Compound	Symmetry	System	Functional	Remark	Result
Co2TiSi	Fm-3m	(110) surface	ML-r²SCAN	-	oxygen adsorption energy calculated with the r²SCAN functional -2.04 eV
orthorhombic ordered Sn0.75Ge0.25O2	No. 71	phosphorus interstitial	an ML model of the study of a defect (r²SCAN, against HSE06's band edges)	further charges may be stable	E_form (mid-gap Fermi level, growth conditions favoring the defect) -0.14 eV